* Ni2YbSc in P-1: ML-r2SCAN meta-GGA bulk elastic modulus 82 GPa
* InGa3P4 in P-43m, neutral vacancy on the gallium sublattice (VGa), Ga-rich: ML-r2SCAN meta-GGA formation energy 4.7 eV
* MoS2(0001) (P63/mmc)/InP(110) (F-43m) interface: ML-r2SCAN+rVV10 (remark: this method failed a lab check) ideal work of separation (W_sep) 0.3 J/m2
* Pd4Sr2GeP3 in P-4m2: ML-r2SCAN meta-GGA shear modulus 38 GPa
* Al2CS in Pmc21, boron replacing carbon (BC), in the growth that favours it most: ML-r2SCAN with HSE06 band edges (remark: further charges may be stable) ΔHf (EF = E_VBM + Eg/2) 1.7 eV
* Ta(110) on TiSi(110) (FeB structure): ML-r2SCAN+rVV10 (remark: this method failed a lab check) separation work 3.8 J/m2
* Sn4Au4Hf3 in I-42m: ML-rev-vdW-DF2 formation energy from the elements -0.4 eV atom⁻¹
* Co3Fe5Ga10Y2 in P-3m1: ML-r2SCAN meta-GGA bulk elastic modulus 114 GPa
* Al(100) (Fm-3m)/CuCl(110) (F-43m) interface: ML-r2SCAN+rVV10 (remark: this method failed a lab check) ideal work of separation (W_sep) 0.9 J/m2
* Ga4Ni14SrSbN4(001) in P21/m: an ML model of the study of adsorption in HSE06 (starting from r2SCAN's structures) ΔE_ads(CO) at the HSE06 level -1.4 eV
* MgBe2SiAg6Ge2Te12 in C2/c, at 300 K: ML-r2SCAN meta-GGA lattice thermal conductivity without isotope scattering 0.6 W m-1 K-1
* Bi4Pb3Mg3(201) in P4/m: ML-r2SCAN meta-GGA surface energy per unit area 0.3 J/m2
* 1L-BiOI supported on MoSi2(110): ML-r2SCAN+rVV10 with HSE06 band edges (remark: this method failed a lab check) electron barrier height -0.6 eV
* Co3Sc10Y9Si15C4 in R3m, single Y ↔ Si site swap, charge: 0: ML-r2SCAN meta-GGA formation energy of a close antisite pair 3.4 eV
* KHBr2 in Immm: ML-r2SCAN+rVV10 formation energy from the elements -1.1 eV atom⁻¹
* Cs(110) (Im-3m)/CuGaTe2(110) (I-42d) interface: ML-r2SCAN+rVV10 (remark: this method failed a lab check) ideal work of separation (W_sep) 0.8 J/m2
* ScOs3 in Pm-3m, (100) surface: ML-r2SCAN meta-GGA *NH3 adsorption energy ΔE from r2SCAN -1.2 eV
* β-Al0.5In0.25Ga1.25O3/β-(Al0.75Ga0.25)2O3 heterojunction (substrate: β-AlIn0.25Ga0.75O3(010)): an ML model of a dielectric-dependent hybrid + spin-orbit coupling (remark: this method failed a lab check) conduction band discontinuity ΔEc (positive if higher in β-Al1.5Ga0.5O3) 1.3 eV
* crystalline Ni3W on amorphous Al2O3: ML-r2SCAN meta-GGA (remark: a learned potential made the glass) rigid work of separation 2.0 J/m2
* amorphous Zr65La26Hf9 oxide: ML-r2SCAN+rVV10 (remark: a learned potential made the glass) formation energy per atom (E_form) -3.7 eV atom⁻¹
* non-crystalline Si0.62Al0.32Ca0.06O0.678N0.735: ML-r2SCAN+rVV10 (remark: a learned potential made the glass) formation energy per atom (E_form) -2.0 eV atom⁻¹
* non-crystalline (Ta2O5)0.423(TiO2)0.35(SiO2)0.19(Bi2O3)0.036: ML-r2SCAN+rVV10 (remark: a learned potential made the glass) formation energy per atom (E_form) -3.0 eV atom⁻¹
* Ti4Al3N7 in P3m1: ML-r2SCAN meta-GGA formation energy from the elements -1.7 eV atom⁻¹
* TaSm3N4(011) in C2/c: ML-r2SCAN meta-GGA DFT-r2SCAN adsorption energy of atomic sulfur -2.7 eV